Neural-network predictions for materials that may not exist

- K2NaF3 (space group Immm): ML-DFT (r2SCAN) mh 5 m0
- trigonal InMnClO6 (space group P312, #149): ML-r2SCAN+U mh 6 m0
- orthorhombic CeTlTe2 (space group Ibca, #73): ML-HSE06 with spin-orbit coupling where it matters, averaged at 300 K, over all directions ⟨mh*⟩ (HSE06) 7 m0
- Tl2Te3 (space group C2/c): ML-r2SCAN+rVV10 mh 0.4 m0
- triclinic Mn3Y4Ca2Cs6Po14 (space group P1, #1): ML-r2SCAN+rVV10 mh 2.8 m0
- Ba3Sr3Al4Mo2O18 (space group C2/c): ML-DFT (r2SCAN) mh 9 m0
- V2Mo2Br9Cl4 (space group P-1): ML-r2SCAN+U+rVV10 mh 6 m0
- Cu2PdF6 (space group C2/c): ML-DFT (r2SCAN) mh 8 m0
- K2NaLuP2 (space group Ibam): ML-r2SCAN+rVV10 mh 1.3 m0
- orthorhombic Bi3Th2B4CBr8 (space group Pmm2, #25): ML-r2SCAN+rVV10 mh 0.5 m0
- orthorhombic VLi2O2F (space group Cmcm, #63): ML-r2SCAN+U mh 5 m0
- monoclinic C13H14Br2Ti (space group C2/c, #15): ML-r2SCAN+rVV10 mh 6 m0